Please note that all values here are machine-learned estimates of the indicated method's results, not actual calculations or measurements. Some random noise has been added.

With exchange and correlation described by estimated r2SCAN+rVV10, the film-substrate work of separation (including relaxation, with the impurity remaining on the surface where it is more stable) for silver (111)/vanadium nitride (001) with a sheet density of 6.0e14 H atoms per cm² between film and substrate (remark: this method has passed no lab check, and failed one on pairs that react) is about 1.2 J/m².
Result for a single Cr interstitial sitting between the Hf5Ge3 film and the silicon (100) surface (remark: an idealized interface), estimated r²SCAN level, bulk-to-interface transfer energy (dopant energy at the best interface site minus that in the semiconductor): about -2.5 eV.
The estimated r2SCAN+rVV10 relaxed work of separation for AgMg (110)/gallium nitride (10-10) with a sheet density of 5.1e14 B atoms per cm² between film and substrate (remark: this method failed its lab check) is 2.02 J/m².
For a system consisting of an interface between scandium monogermanide and SiGe (100) containing the As_Si substitutional defect (remark: an idealized interface), the estimated r²SCAN segregation energy (minimum dopant energy over interface sites minus its energy within the semiconductor) is -0.4 eV.
Estimated HSE pair binding energy for neutral pair from neutral constituents (positive if bound) for a defect pair of substitutional Ta and substitutional Se (Ta_Ge–Se_Ge) in germanium (Ge): 1.1 eV.
Estimated HSE E_bind (neutral defects, positive = bound) for the (S_i + V_O) complex in monoclinic ZrO2 (P2_1/c): 6.9 eV.
At the estimated r²SCAN level, the relaxed separation work (lower of the values for leaving the impurity on the film or on the substrate) for chromium (110) on N-terminated tungsten carbide-type tantalum nitride (0001) with N at 1/4 monolayer coverage where the two meet (remark: not checked against measurements) is 3.2 J/m².
[estimated r2SCAN+rVV10] The interfacial work of separation for the copper (111)/lithium niobate (11-20) stack with F at an areal density of 2.4 nm^-2 between the layers (remark: this method failed a lab check: a work of adhesion's change between two substrates) is 1.3 J/m².
The estimated HSE number for the E_b (positive = bound) for neutral defects of a vacancy of As next to interstitial Co in cubic BAs (F-43m) is 4.2 eV.
Entry for a pair made of tantalum on the silicon site and the iron interstitial in zinc-blende Si0.5Ge0.5 (F-43m, cubic, ordered arrangement of the alloy atoms): estimated HSE binding energy (positive if they attract) (between neutral defects) = about 1.8 eV.
Going by estimated HSE, the binding energy of the complex for neutral pair from neutral constituents (energy cost of separating the pair) for the Ru-Y pair (Ru_Si–Y_Si) in diamond cubic Si should be 2.1 eV.
Estimated HSE stepwise interstitial binding energy for a vacancy decorated with three Sn on adjacent substitutional sites in Ge after capturing the Mn interstitial (remark: all defects neutral): 2.3 eV.
The estimated r2SCAN+rVV10 relaxed work of separation (impurity left on the energetically preferred surface) for cobalt (0001) on lithium fluoride (001) with Si at 7.9 atoms per nm² where the two meet (remark: this method failed a lab check: a work of adhesion's change between two substrates) is 0.17 J/m².
For reference, the estimated HSE binding energy (isolated defects minus complex) for neutral pair from neutral constituents for the complex formed by an interstitial Na atom and an interstitial Ni atom in diamond cubic silicon is about 1.3 eV.
With estimated HSE, the binding energy for neutral pair from neutral constituents (energy released on pairing) for the yttrium-nitrogen pair (Y_Hf–N_i) in monoclinic hafnia (P21/c) is about 1.58 eV.
Estimated HSE puts the binding energy (positive if they attract) (between neutral defects) for a substitutional nickel impurity at the aluminum site complexed with a substitutional zirconium impurity at the aluminum site (Ni_Al–Zr_Al) in θ-Al2O3 at 1.02 eV.
The estimated HSE data give the pair stabilization energy (energy saved by combining two neutral defects into a neutral complex) for monolayer molybdenum ditelluride containing Li substituting for Te and Cu occupying one Te site as nearest neighbours as about 0.6 eV.
Evaluating the work of adhesion (energy per area to part the interface into relaxed surfaces, leaving the impurity where the energy is lower) for an interface holding 5.4e14 B atoms per square centimetre between osmium (0001) and ε-TaN-type tantalum nitride (10-11) (remark: not checked against measurements) with estimated r²SCAN gives about 3.0 J/m².
